Estimated by a model fitted to DFT

compound  symmetry  system  method  migration barrier [eV]
orthorhombic HfO2  Pca2_1  Ni hopping between interstitial positions, polar orthorhombic, q = +1  ML-predicted HSE06 hybrid DFT  1.75
SiC  P63mc  Mn migration by the vacancy mechanism, 4H, on Si's site, paired with a vacancy of Si, charge -2  surrogate r2SCAN meta-GGA  3.38
cubic C  Fd-3m  Ru hopping between interstitial positions, diamond-cubic, q = +2  estimated r2SCAN meta-GGA  3.22
cubic Si  Fd-3m  Cr–vacancy pair moving on the Si sublattice, diamond-cubic, q = +3  ML-HSE06 hybrid DFT  1.95
cubic Sc2O3  Ia-3  Br hopping between interstitial positions, bixbyite, q = +1  ML-estimated r2SCAN meta-GGA  1.59
Ge  Fd-3m  Fe migration by the vacancy mechanism, diamond-cubic, on Ge's site, paired with a vacancy of Ge, charge +2  ML-predicted r2SCAN meta-GGA  1
YF3  Pnma  S migration by the interstitial mechanism, orthorhombic, charge -2  ML-predicted r2SCAN meta-GGA  1.1
hexagonal BeO  P6_3mc  Cr hopping between interstitial positions, wurtzite, q = 0  ML-estimated r2SCAN meta-GGA  1.21